Machine-learning estimates for real and hypothetical materials (not calculations):

1. Li4Be3(PO4)3Br sodalite, at 300 K: ML-DFT-r2SCAN lattice thermal conductivity in 100 nm grains 5.3 W/(m K)